Machine-learning estimates, not calculations

MgO in Fm-3m, Cd on Mg's site next to interstitial H | ML-HSE06 | defect-pair binding energy for Cd_Mg(0) + H_i(-1) → Cd_Mg–H_i(-1) 0.36 eV
m-ZrO2, Sr_Zr-V_Zr complex | surrogate HSE06 | binding energy (positive if they attract) (Sr_Zr(-2) + v_Zr(-4) → Sr_Zr–v_Zr(-6)) -0.84 eV
bixbyite Y2O3, nearest-neighbor pair of molybdenum at an yttrium site and a chlorine atom occupying an oxygen site | estimated HSE06 (remark: shallow levels aren't counted) | -1/-2 thermodynamic level (from VBM) 5.17 eV
hafnon (HfSiO4), La_Si-P_Si complex | estimated HSE06 | binding energy (positive if they attract) (La_Si(+1) + P_Si(+1) → La_Si–P_Si(+2)) 0.07 eV
beta-Ga2O3 in C2/m, nearest-neighbour pair of Ti at a site normally held by Ga and the Te-on-O substitution | ML-estimated HSE06 | reaction energy gain for Te_O(0) + Ti_Ga(+1) → Te_O–Ti_Ga(+1) 0.01 eV
baddeleyite-type HfO2, complex of Be substituting for Hf and Lu in place of one Hf atom | ML-estimated HSE06 (remark: shallow levels aren't counted) | distance of the +1/0 level below the conduction band 5.08 eV
Co in P63/mmc, interstitial N atom, hcp | estimated r2SCAN | activation energy for migration 1.17 eV
wurtzite AlN, nearest-neighbor pair of a N interstitial and Ca replacing an Al atom | ML-estimated HSE06 | energy gain upon Ca_Al(0) + N_i(+1) → Ca_Al–N_i(+1) 1.24 eV
4H-SiC in P63mc, 1NN complex of a single Si vacancy with one Te atom in place of a host Si atom | ML-HSE06 (remark: shallow levels aren't counted) | transition level above valence band (0/-1) 2.07 eV
LaAlO3, Mn_int carrying total charge +3, rhombohedral | ML-predicted HSE06 | kinetic barrier to long-range diffusion 1.43 eV
zinc-blende BAs, Ge at a B site paired with a Zr_B substitution | ML-predicted HSE06 | binding energy of the 0 complex -0.29 eV
cuprite Cu2O, beryllium replacing a copper atom next to nitrogen replacing an oxygen atom | surrogate HSE06 | binding energy when E_F lies at the conduction band's bottom 0.51 eV
zinc-blende GaAs in F-43m, complex of O substituting for As and O at an As site | ML-HSE06 | binding energy with pair and constituents neutral 1.29 eV
hexagonal La2O3, C replacing an O atom next to Ta at a La site | estimated HSE06 (remark: shallow levels aren't counted) | transition level above valence band (+6/+4) 2.52 eV
θ-Al2O3, first-neighbour pair formed by Cd at a site normally held by Al and one Cl atom in an interstitial position | ML-HSE06 | binding energy (positive if they attract) (Cd_Al(0) + Cl_i(+1) → Cd_Al–Cl_i(+1)) 0.86 eV
alpha-quartz SiO2 in P3221, first-neighbour pair formed by Si at an interstitial site and the F interstitial | estimated HSE06 | neutral binding energy 4.34 eV